{"formula": "Ti-Cr-Zn compound Ti4Cr5Zn", "sg": "C2/m", "xc": "ML-r²SCAN", "net moment [μB per atom]": 0.103}